# Estimates from a network trained on simulations for materials that may not exist (not simulated directly)

When Li12Hf2Sn4Pd3Pt9 [R-3m] is calculated with ML-r²SCAN, the volume is 15.0 Å³ per atom.
When ScCa2Ni4Ge4 [Immm] is calculated with ML-r²SCAN, the volume is 16.7 Å³ per atom.
When La2O3 [#206] is calculated with ML-r²SCAN, the volume is 18.4 Å³ per atom.
We ran ML-r²SCAN on AgZn2As6 [#24] and found that its volume is 23.0 Å³ per atom.